Properties predicted by machine learning for materials that may not exist (not first-principles results)

According to ML-r2SCAN+SOC, LiBr (Fm-3m) has a conduction spin splitting coefficient α of 0.000 eV Å.

According to ML-r2SCAN+SOC, zirconium tetrabromide (C2/m) has a conduction spin splitting coefficient α of 0.000 eV Å.

At the ML-r2SCAN+SOC level, NaBa2O2Br (R-3m) shows a conduction spin splitting coefficient α of 0.000 eV Å.

According to ML-r2SCAN+SOC, AlGe2As (Pmn2_1) has a conduction spin splitting coefficient α of 0.103 eV Å.